Zr4SiZn (I422), (111) surface / ML-r2SCAN meta-GGA / work function: 3.65 eV
amorphous Sb87Ta13 oxynitride with 38% N / an ML model of a learned potential / mass density (ρ): 5.55 g/cc